Learned estimates of DFT results for known or invented materials (not simulated directly):

iridium (Ir) (#225), Bi at infinite dilution / ML-DFT-r2SCAN / solution enthalpy referenced to the pure solute element: 2.98 eV
B4S3Br6 (#15) / ML-r2SCAN+rVV10 / G-modulus: 6.1 GPa
P63/m Ti3Se4(11-20) on Pnma CaSnO3(010) / ML-r2SCAN+rVV10 (remark: this method failed a lab check) / work of interfacial separation: 1.34 J/m2
SnGe2Br6 (#205) / ML-r2SCAN, quasi-harmonic to first order / average linear CTE at room temperature (r2SCAN): 30.3 ppm/°C
UNb3ReC4 (#12) / ML-DFT-r2SCAN / predicted VBM–CBM gap: 0.00 eV
Ba2Lu4TiFe2O13 (#164) / ML-DFT-r2SCAN / predicted VBM–CBM gap: 1.76 eV
molybdenum(100)/ML gallium(II) sulfide / ML-r2SCAN+rVV10 with HSE06 band edges (remark: this method failed a lab check) / n-type barrier height: 1.46 eV
ZrAuIn (#194), neutral indium vacancy (V_{In}), In-rich / ML-DFT-r2SCAN / formation enthalpy: 1.55 eV
BeAu on In2AsP(110) / ML-DFT-r2SCAN / interfacial energy: 0.63 J/m2
Rb5AuSb2 (#166), (0001) surface / ML-r2SCAN+rVV10 / surface energy γ: 0.25 J/m2
amorphous silicon yttrium oxynitride (Y/(Si+Y) = 0.34, N/(N+O) = 0.17) / an ML model of a learned potential / density (d): 3.47 g/cm^3
Nb4MnCu5 (#123) / ML-DFT-r2SCAN / ωp: 4.92 eV
amorphous Sb36As26Ti25S13 / ML-r2SCAN+rVV10 (remark: a learned potential made the glass) / elastic modulus: 48.5 GPa
La4Ti3O12(10-14)/c-BN(100) stack / ML-r2SCAN+rVV10 with HSE06 band edges / barrier height for holes going from La4Ti3O12 to BN: -2.16 eV
nickel disilicide (110)/Y6WO12(10-11), lattice match 2 / ML-r2SCAN+rVV10 (remark: this method failed a lab check) / work of interfacial separation: 1.37 J/m2
interface between YIr2 and β-Ga2O3(100) / ML-r2SCAN with HSE06 band edges (remark: this method failed a lab check) / n-type barrier height: 0.28 eV
Sc6Co2Sb (Immm) / ML-DFT-r2SCAN / room-temperature resistivity: 173 micro-ohm cm
Cd0.25Mg0.75S/Al0.8125Ga0.1875As on In0.6875Ga0.3125P(001) / ML-HSE06 with spin–orbit coupling (remark: this method failed a lab check) / barrier height for holes going from Cd0.25Mg0.75S to Al0.8125Ga0.1875As: -1.88 eV
Sr2ZnReO6 (#121) / ML-DFT-r2SCAN / effective mass of a hole (m*h): 3.5 m_0
amorphous Ge13Se57Te30 / ML-r2SCAN+rVV10 (remark: a learned potential made the glass) / mass per unit volume: 4.75 g/cm^3
YCu6Ga2 (P4/mmm) / ML-DFT-r2SCAN / K0: 120 GPa
H18C8SNO (P2) / ML-r2SCAN+rVV10 / effective mass of a hole (m*h): 8.7 m_0
Li2HfWN4 (#31) / ML-DFT-r2SCAN / G-modulus: 47.7 GPa
SrTa4Te8 (P-1) / ML-r2SCAN+rVV10 / ωp: 1.60 eV
gold(110)/platinum(II) sulfide (101) / ML-r2SCAN+rVV10 (remark: this method failed a lab check) / work of interfacial separation: 1.61 J/m2
HfIrGa5 (#123) / ML-DFT-r2SCAN / ωp: 5.63 eV
amorphous Hf90Ba5Zr5 oxide / ML-DFT-r2SCAN (remark: a learned potential made the glass) / εs: 18.7
amorphous Zn0.52In0.21Si0.18Mg0.09O1.28 / ML-DFT-r2SCAN (remark: a learned potential made the glass) / εs: 11.5
Ba8Al10O5(BO3)12 (P-1), F on O's site, in the growth that favours it most / ML-r2SCAN with HSE06 band edges (remark: further charges may be stable) / midgap formation energy: 0.47 eV
amorphous thulium oxide/ML tungsten disulfide heterojunction / ML-r2SCAN with hybrid band edges (remark: a learned potential made the glass; this method failed a lab check; 4f levels left out) / conduction band offset (Tm2O3 relative to WS2): 2.90 eV
La7Ga16As (P6/mmm) / ML-DFT-r2SCAN / K0: 72 GPa
amorphous Mg0.72Hf0.2Zn0.08O1.2 / ML-DFT-r2SCAN (remark: a learned potential made the glass) / εs: 12.8